BiInO3 [Pna21], Te on Bi's site, in the growth that favours it most by ML-r2SCAN with HSE06 band edges (remark: further charges may be stable) => energy of defect formation with the Fermi level at the gap centre 0.8 eV
Lu3W on an a-Al2O3 substrate by ML-DFT (r2SCAN) (remark: a learned potential made the glass) => unrelaxed work of separation 3.8 J/m2